Predictions of a model fitted to DFT for materials that may not exist (not simulated directly)

We ran ML-DFT-HSE06 on Mg8ScGe7F48 [No. 148] and found that its estimated energy band gap is 0.0 eV.
We ran ML-DFT-r2SCAN on a (11-22)-oriented DyGa3C3 surface [No. 194] (from the bulk band edges) (remark: 4f levels left out) and found that its IP is 3.9 eV.
When a Pt3Ge (101) (I4/mcm) contact on SrS (100) (Fm-3m) is calculated with ML-r²SCAN+rVV10 with HSE06 band edges (remark: this method failed a lab check), the Schottky barrier height for electrons is 1.4 eV.
When MnTiZrO5 [Pnma] is calculated with ML-r²SCAN+U (remark: without LO-TO splitting), the ω_max(Γ) is 861 cm⁻¹.
We ran ML-DFT-HSE06 on BaLa2TiO5 [No. 71] and found that its estimated energy band gap is 0.1 eV.
When a (111)-oriented CoIn2 surface [No. 225] is calculated with ML-DFT-r2SCAN, the work function Φ is 4.2 eV.
We ran ML-DFT-r2SCAN on Be4Zn2Hg2TeS7 [I-42m] and found that its bulk modulus B is 75 GPa.
When Ba2Ca10MgZn8Ir4 [No. 38] is calculated with ML-DFT-r2SCAN, the formation energy per atom is -0.3 eV atom⁻¹.
We ran ML-r²SCAN+rVV10 on P/Nb site exchange in Nb3BP [No. 63] (charge: 0) and found that its formation energy of a pair of neighbouring anti-site defects is 5.9 eV.
We ran ML-r²SCAN+rVV10 with HSE06 band edges on a TiN (100) (Fm-3m) contact on InAs (110) (F-43m) (remark: this method failed a lab check) and found that its Schottky barrier height for electrons is -0.3 eV.
We ran ML-DFT-r2SCAN on Ba7Zn7Co4Ge12 [No. 6] and found that its bulk modulus B is 56 GPa.
When glassy Ta0.51Al0.34Si0.15O2.08 is calculated with ML-r²SCAN with HSE06's shift (remark: a learned potential made the glass; this method failed a lab check), the estimated Eg (Tauc) is 4.9 eV.